Surrogate-model predictions

- Fm-3m TaN(100) on F-43m BeS(100): estimated r2SCAN+rVV10 (remark: this method failed a lab check: work of separation) work of separation 1.51 J/m²
- tetragonal V$_{3}$B$_{2}$ (100)/hexagonal carbon (0001): estimated r2SCAN+rVV10 work of separation 1.32 J/m²
- F-43m GaAs(100) on Pnma LaCrO3(001): estimated r2SCAN+rVV10 work of separation 1.1 J/m²
- orthorhombic diniobium carbide (100)/trigonal praseodymium oxyselenide (01-11): estimated r2SCAN+rVV10 (remark: this method failed a lab check: work of separation) work of separation 1.92 J/m²
- pyrite-type palladium diarsenide (110)/orthorhombic calcium zirconate (010): estimated r2SCAN+rVV10 (remark: this method failed a lab check: work of separation) work of separation 0.74 J/m²
- hexagonal Ta$_{2}$AlC (0001)/MgCu2-type ZrW$_{2}$ (111): estimated r2SCAN+rVV10 work of separation 6.7 J/m²
- iridium (001) deposited on FeB-type titanium monosilicide (210): estimated r2SCAN+rVV10 (remark: this method has passed no lab check, and failed one on pairs that react) work of separation 5.17 J/m²
- B2 TmTl (111)/hexagonal boron nitride (0001): estimated r2SCAN+rVV10 (remark: this method failed a lab check: work of separation) work of separation 0.54 J/m²
- cubic vanadium nitride (100)/cubic TiIr$_{3}$ (111): estimated r2SCAN+rVV10 work of separation 2.81 J/m²
- cubic Mo$_{3}$Ga (110)/cubic SrMg (100): estimated r2SCAN+rVV10 work of separation 2.97 J/m²
- orthorhombic calcium orthostannate (101)/cubic thallium bromide (110): estimated r2SCAN+rVV10 work of separation 0.73 J/m²
- trigonal silicon ditelluride (0001)/monoclinic Nb$_{2}$Se (100): estimated r2SCAN+rVV10 work of separation 1.44 J/m²
- tetragonal germanium dioxide (110)/orthorhombic zinc orthostannate (001) [spinel (100)]: estimated r2SCAN+rVV10 work of separation 1.4 J/m²
- Pm-3m ScPd3(111) on R-3c RhF3(0001): estimated r2SCAN+rVV10 (remark: this method failed a lab check: work of separation) work of separation 3.17 J/m²
- Fm-3m PbTe(110) on F-43m SiGe(110): estimated r2SCAN+rVV10 work of separation 1.01 J/m²
- hexagonal Sc$_{5}$Si$_{3}$ (10-10)/full-Heusler Co$_{2}$FeAl (100): estimated r2SCAN+rVV10 work of separation 4.25 J/m²
- Fm-3m Pt(111) on R-3m RbNdSe2(10-14): estimated r2SCAN+rVV10 (remark: this method failed a lab check: work of separation) work of separation 1.43 J/m²
- trigonal BaMg$_{2}$Sb$_{2}$ (0001)/cubic thallium bromide (110): estimated r2SCAN+rVV10 work of separation 0.6 J/m²
- TiAl(101) on MgF2(100) (rutile structure): estimated r2SCAN+rVV10 (remark: this method failed a lab check: a work of adhesion's change between two substrates) work of separation 0.5 J/m²
- hexagonal palladium monotelluride (10-11)/tetragonal Mn$_{2}$Au (001): estimated r2SCAN+rVV10 work of separation 2.42 J/m²
- orthorhombic barium chloride (001)/monoclinic ditellurium pentoxide (100): estimated r2SCAN+rVV10 work of separation 0.74 J/m²
- orthorhombic platinum digermanide (101)/tetragonal Rb$_{2}$HgO$_{2}$ (001): estimated r2SCAN+rVV10 (remark: this method failed a lab check: work of separation) work of separation 0.36 J/m²
- P63/mmc TiSe(10-10) on I4/mmm CaO2(001): estimated r2SCAN+rVV10 (remark: this method failed a lab check: work of separation) work of separation 0.41 J/m²
- cubic MgPd (111)/cubic TiRu (100): estimated r2SCAN+rVV10 work of separation 3.59 J/m²
- hexagonal ruthenium (10-11)/CrSi2-type niobium digermanide (10-10): estimated r2SCAN+rVV10 work of separation 4.53 J/m²
- B2 SmRh (100)/cubic silicon (100): estimated r2SCAN+rVV10 (remark: this method failed a lab check: work of separation) work of separation 3.93 J/m²
- cubic strontium oxide (100)/corundum-type chromia (01-12): estimated r2SCAN+rVV10 work of separation 2.35 J/m²
- CuAu (101) deposited on tantalum nitride (001) (rock salt type): estimated r2SCAN+rVV10 (remark: this method has passed no lab check, and failed one on pairs that react) work of separation 2.21 J/m²
- hexagonal palladium monotelluride (10-10)/cubic PtAl (100): estimated r2SCAN+rVV10 work of separation 1.29 J/m²
- rhenium (0001) deposited on δ-MoN-type molybdenum mononitride (10−11): estimated r2SCAN+rVV10 (remark: this method has passed no lab check, and failed one on pairs that react) work of separation 4.7 J/m²
- orthorhombic yttrium orthoaluminate (001)/ReO3-type uranium trioxide (110): estimated r2SCAN+rVV10 work of separation 1.41 J/m²
- WC-type zirconium monotelluride (10-11)/trigonal calcium metaantimonate (10-11): estimated r2SCAN+rVV10 (remark: this method failed a lab check: work of separation) work of separation 3.26 J/m²